Q: What does ML-r²SCAN give for FeBe2Al4 (Cmmm, #65)?
A: The heat of formation is -0.06 eV/atom.

Q: What does ML-r²SCAN+rVV10 give for C13H21Cl2FN2Pd (P-1, #2)?
A: The CBM effective mass is 10.9 mₑ.

Task: estimate the ML-DD-RSH-CAM result for Zr3Sc4TeS4O14 (R3m, #160).
Answer: estimated band gap E_g 2.57 eV

Task: estimate the ML-r²SCAN with HSE06 band edges result for a RhTe2 contact to O-terminated diamond(111) (remark: this method failed a lab check).
Answer: Schottky barrier height for electrons 3.81 eV

Task: estimate the ML-r²SCAN+rVV10 with HSE06 band edges result for P63/mmc AuSn(0001) on Pnma TcP3(100) (remark: this method failed a lab check).
Answer: Schottky barrier height for electrons 0.33 eV

Q: What does ML-DD-RSH-CAM give for antisite Si on the Ti sublattice (SiTi) in Si(TiO3)2 (P21/c, #14) (remark: further charges may be stable)?
A: The (0/1-) CTL above the VBM is 4.97 eV.

Q: What does ML-HSE06 give for Na3In3Sn3P14 (P2/m, #10)?
A: The estimated band gap E_g is 1.39 eV.

Task: estimate the ML-r²SCAN result for the (11-26) facet of SrRu2O4 (R-3m, #166).
Answer: surface energy 0.94 J/m^2

Q: What does an ML model of the study of adsorption in HSE06+D4 (starting from r²SCAN's structures) give for the (0001) surface of Tb4YN3 (R-3m)?
A: The ΔE_H* (HSE06+D4) is -1.57 eV.

Task: estimate the ML-HSE06+SOC result for Al0.8125Ga0.1875Sb/GaP on GaP(110) (remark: this method failed a lab check).
Answer: valence band discontinuity ΔE_v (positive if higher in Al0.8125Ga0.1875Sb) 1.41 eV

Task: estimate the ML-r²SCAN result for a-(SnO2)0.426(Al2O3)0.2(SiO2)0.284(In2O3)0.09 (remark: a learned potential made the glass).
Answer: static dielectric constant ε_0 10.3

Q: What does ML-r²SCAN+rVV10 give for amorphous Si89Zr11 oxynitride with 46% N (remark: a learned potential made the glass)?
A: The energy of formation is -2.05 eV/atom.

Q: What does ML-r²SCAN+rVV10 give for SrHBr(001) (P4/nmm) with a MgB7(001) (Imma) overlayer (remark: this method failed a lab check)?
A: The work per unit area to separate the interface into two free surfaces is 0.36 J/m^2.

Task: estimate the ML-r²SCAN result for Ca(CO2)2·H2O (P65, #170).
Answer: heat of formation -1.69 eV/atom

Task: estimate the ML-r²SCAN result for NaFe2GeSeS2 (Pmn21, #31).
Answer: total (electronic + ionic) dielectric constant 15.4

Task: estimate the ML-r²SCAN and HSE06 result for LaCu2O4 (I41/a).
Answer: total (electronic + ionic) dielectric constant 13.2